# Neural-network predictions for real and hypothetical materials

Ta2Ir2SnSi (Pm, monoclinic) | ML-r2SCAN meta-GGA | predicted lowest direct bandgap including spin-orbit interaction 1.20 eV
CuGaHfS4 (Imma, orthorhombic) | ML-HSE06 hybrid DFT | predicted lowest direct bandgap including spin-orbit interaction 0.85 eV
Sn2(SeO4)3 (R-3) | ML-r²SCAN+rVV10 | predicted lowest direct bandgap including spin-orbit interaction 3.22 eV
Ba3SrBi2S (Immm, orthorhombic) | ML-r²SCAN+rVV10 | predicted lowest direct bandgap including spin-orbit interaction 0.47 eV
Cs2K4U3S6O6 (C2/c) | ML-r²SCAN+rVV10 | predicted lowest direct bandgap including spin-orbit interaction 0.97 eV
NH4Ca(HPO4)F (Pnma, orthorhombic) | ML-HSE06 hybrid DFT | predicted lowest direct bandgap including spin-orbit interaction 7.17 eV
CaYAgTe3 (Cmcm, orthorhombic) | ML-r²SCAN+rVV10 | predicted lowest direct bandgap including spin-orbit interaction 1.10 eV
Y2Ag2TeSe3 (Cm, monoclinic) | ML-HSE06 hybrid DFT | predicted lowest direct bandgap including spin-orbit interaction 1.57 eV
Pb2TiO(SeO3)2BrF (P21, monoclinic) | ML-HSE06 hybrid DFT | predicted lowest direct bandgap including spin-orbit interaction 3.48 eV
Na3TlIn2O6 (C2/m, monoclinic) | ML-r2SCAN meta-GGA | predicted lowest direct bandgap including spin-orbit interaction 2.06 eV
CsSmGe2O6 (C2/c, monoclinic) | ML-HSE06 hybrid DFT (remark: 4f levels left out) | predicted lowest direct bandgap including spin-orbit interaction 5.41 eV
Hf2Pt2GaSn (P-42m) | ML-r2SCAN meta-GGA | predicted lowest direct bandgap including spin-orbit interaction 0.55 eV
MgPtBr6 (P-31c, trigonal) | ML-HSE06 hybrid DFT | predicted lowest direct bandgap including spin-orbit interaction 2.64 eV
BeSiN2 (I-42d, tetragonal) | ML-r2SCAN meta-GGA | predicted lowest direct bandgap including spin-orbit interaction 4.07 eV
Cs2CdCuBi2Br12 (P-4, tetragonal) | ML-HSE06 hybrid DFT | predicted lowest direct bandgap including spin-orbit interaction 1.73 eV
double perovskite Ca2ZnWO6 | ML-HSE06 hybrid DFT | predicted lowest direct bandgap including spin-orbit interaction 4.61 eV
ZnCdS2 (P21/m, monoclinic) | ML-r²SCAN+rVV10 | predicted lowest direct bandgap including spin-orbit interaction 1.85 eV
BiGaGe7O18 (P42nm, tetragonal) | ML-HSE06 hybrid DFT | predicted lowest direct bandgap including spin-orbit interaction 2.02 eV
Pt2WO5 (P21/c, monoclinic) | ML-r²SCAN+rVV10 | predicted lowest direct bandgap including spin-orbit interaction 0.44 eV
NdY3S6 (P21/m, monoclinic) | ML-r2SCAN meta-GGA (remark: 4f levels left out) | predicted lowest direct bandgap including spin-orbit interaction 1.36 eV
SrAl2F8 (C2/m, monoclinic) | ML-r2SCAN meta-GGA | predicted lowest direct bandgap including spin-orbit interaction 7.92 eV
C16H24Cl6N2Pt (P-1, triclinic) | ML-r²SCAN+rVV10 | predicted lowest direct bandgap including spin-orbit interaction 2.06 eV
TlAgTeCl6 (P312, trigonal) | ML-HSE06 hybrid DFT | predicted lowest direct bandgap including spin-orbit interaction 2.83 eV
Ba2SrS3 (P-3m1, trigonal) | ML-HSE06 hybrid DFT | predicted lowest direct bandgap including spin-orbit interaction 3.35 eV
Cs2PbSi (I-42d) | ML-HSE06 hybrid DFT | predicted lowest direct bandgap including spin-orbit interaction 1.33 eV
K2LaNpPF7 (P3, trigonal) | ML-HSE06 hybrid DFT | predicted lowest direct bandgap including spin-orbit interaction 2.60 eV
RbK6SbSe6 (R-3m, rhombohedral) | ML-HSE06 hybrid DFT | predicted lowest direct bandgap including spin-orbit interaction 1.49 eV
In3AlSb2As2 (Aea2, orthorhombic) | ML-r²SCAN+rVV10 | predicted lowest direct bandgap including spin-orbit interaction 0.21 eV
BiLuO3 (P321) | ML-r2SCAN meta-GGA | predicted lowest direct bandgap including spin-orbit interaction 2.95 eV
KBr2Cl (Cm, monoclinic) | ML-r²SCAN+rVV10 | predicted lowest direct bandgap including spin-orbit interaction 2.24 eV
Ag2HgGeTeSe3 (Cm, monoclinic) | ML-GW (G0W0 from HSE06) | predicted lowest direct bandgap including spin-orbit interaction 0.60 eV
Rb2BeTe2 (Ibam) | ML-HSE06 hybrid DFT | predicted lowest direct bandgap including spin-orbit interaction 3.24 eV